Values estimated by a neural network for known or invented materials (not simulated directly):

[ML-DFT-r2SCAN] Cu₂WO₆ (space group Pbcn): average LTC at 300 K excluding isotope scattering, from r2SCAN Boltzmann transport calculations = 6.8 W/(m·K)
[ML-DFT-HSE06] LiTlPo (space group P4/nmm): estimated E_gap = 1.10 eV
[ML-r2SCAN+rVV10] double-layer SbCoTe₃ (remark: this method failed a lab check): separation work = 0.438 J m-2
[ML-DFT-r2SCAN] RbBi₃O₄Br₂ (space group Amm2): CBM effective mass = 0.50 m_0
[an ML model of a dielectric-dependent hybrid + spin-orbit coupling] Pb₀.₅Sr₀.₅HfO₃/BaGe₀.₇₅Sn₀.₂₅O₃ heterojunction (substrate: PbSnO₃(001)) (remark: this method failed a lab check): band offset VBM(Sr₀.₅Pb₀.₅HfO₃) − VBM(BaSn₀.₂₅Ge₀.₇₅O₃) = 0.76 eV
[an ML model of the study of adsorption in HSE06 (starting from r2SCAN+rVV10's structures)] (110)-oriented MgAl₂ZrN₄ surface (space group Pmn2₁): hybrid-DFT (HSE06) adsorption energy for *S = -0.48 eV
[ML-r2SCAN+U+rVV10] SrMnVCl₉ (space group C2/c): CBM effective mass = 4.0 m_0
[ML-DFT-r2SCAN] CaYCuS₃ (space group P1̄), T = 300 K: κL (isotopically pure) = 2.33 W/(m·K)